Approximate values from a learned model for real and hypothetical materials (not calculations):

Calculations on Pm-3m NiAl(110) on F-43m SiGe(110) with ML-r²SCAN+rVV10 (remark: this method failed a lab check) yield an ideal work of separation of 2.4 J m⁻².
Calculations on P-3m1 La2O2Se(0001) on I41/amd LuVO4(100) with ML-r²SCAN+rVV10 (remark: this method failed a lab check) yield an ideal work of separation of 1.0 J m⁻².
With ML-r²SCAN+rVV10, we obtain for tetragonal CsAuCl<sub>3</sub>(100)/trigonal calcium iodide (0001) (remark: this method failed a lab check) an ideal work of separation of 0.2 J m⁻².
Calculations on orthorhombic hafnium digermanide (010)/rhombohedral aluminum fluoride (01-12), coincidence cell 4 with ML-r²SCAN+rVV10 (remark: this method failed a lab check) yield an ideal work of separation of 0.8 J m⁻².
Calculations on cubic nickel monoaluminide (110)/gallium selenide (0001) [P6<sub>3</sub>/mmc] with ML-r²SCAN+rVV10 (remark: this method failed a lab check) yield an ideal work of separation of 0.3 J m⁻².
With ML-r²SCAN+rVV10, we obtain for cubic vanadium nitride (100)/cubic barium fluoride (111) (remark: this method failed a lab check) an ideal work of separation of 0.7 J m⁻².
With ML-r²SCAN+rVV10, we obtain for cubic PrMg(100)/tetragonal copper indium sulfide (101) (remark: this method failed a lab check) an ideal work of separation of 3.0 J m⁻².
With ML-r²SCAN+rVV10, we obtain for orthorhombic ScAlN<sub>2</sub>(100) [wurtzite (11-20)]/cubic aluminum phosphide (110) (remark: this method failed a lab check) an ideal work of separation of 1.5 J m⁻².
Calculations on rhombohedral RbHoSe<sub>2</sub>(0001)/orthorhombic Ru<sub>2</sub>Si(001) with ML-r²SCAN+rVV10 (remark: this method failed a lab check) yield an ideal work of separation of 0.4 J m⁻².
With ML-r²SCAN+rVV10, we obtain for cubic titanium carbide (100)/cubic YbIn(111) (remark: this method failed a lab check) an ideal work of separation of 1.9 J m⁻².
Calculations on hexagonal zinc oxide (10-10)/rhombohedral antimony telluride (0001) with ML-r²SCAN+rVV10 (remark: this method failed a lab check) yield an ideal work of separation of 0.5 J m⁻².
With ML-r²SCAN+rVV10, we obtain for cubic rubidium oxide (111)/rhombohedral bismuth telluride (0001) (remark: this method failed a lab check) an ideal work of separation of 0.4 J m⁻².
With ML-r²SCAN+rVV10, we obtain for tetragonal tellurium dioxide (101)/trigonal hafnium disulfide (0001) (remark: this method failed a lab check) an ideal work of separation of 0.2 J m⁻².
With ML-r²SCAN+rVV10, we obtain for Pm-3m Ti3AlC(110) on F-43m SiC(110) (remark: this method failed a lab check) an ideal work of separation of 4.4 J m⁻².
With ML-r²SCAN+rVV10, we obtain for cubic strontium titanate (100)/hexagonal chromium disilicide (10-10) (remark: this method failed a lab check) an ideal work of separation of 2.2 J m⁻².
With ML-r²SCAN+rVV10, we obtain for trigonal Co<sub>2</sub>AlSi<sub>2</sub>(11-20)/cubic cesium lead chloride (110) (remark: this method failed a lab check) an ideal work of separation of 0.6 J m⁻².
Calculations on cubic gold(111)/monoclinic zirconium molybdate (001) with ML-r²SCAN+rVV10 (remark: this method failed a lab check) yield an ideal work of separation of 0.5 J m⁻².
Calculations on cubic sodium oxide (111)/rhombohedral yttrium oxyfluoride (0001) with ML-r²SCAN+rVV10 (remark: this method failed a lab check) yield an ideal work of separation of 0.3 J m⁻².
Calculations on orthorhombic calcium titanate (010)/monoclinic yttrium tantalate (001) with ML-r²SCAN+rVV10 (remark: this method failed a lab check) yield an ideal work of separation of 1.9 J m⁻².
With ML-r²SCAN+rVV10, we obtain for P63/mmc LaSeF(0001) on F-43m GaAs(111)B, fit 2 (remark: this method failed a lab check) an ideal work of separation of 1.0 J m⁻².
Calculations on orthorhombic cesium sulfide (100)/trigonal Mg<sub>3</sub>Nb<sub>6</sub>O<sub>11</sub>(01-12) with ML-r²SCAN+rVV10 (remark: this method failed a lab check) yield an ideal work of separation of 0.7 J m⁻².
With ML-r²SCAN+rVV10, we obtain for rhombohedral CaSnF<sub>6</sub>(01-12)/tetragonal CuBSe<sub>2</sub>(101) (remark: this method failed a lab check) an ideal work of separation of 0.4 J m⁻².
Calculations on I-42m V3S(100) on C2/m Nb2Se(001) with ML-r²SCAN+rVV10 (remark: this method failed a lab check) yield an ideal work of separation of 2.1 J m⁻².
With ML-r²SCAN+rVV10, we obtain for tetragonal lanthanum fluorosulfide (001)/tetragonal copper zinc germanium sulfide (001) (remark: this method failed a lab check) an ideal work of separation of 0.7 J m⁻².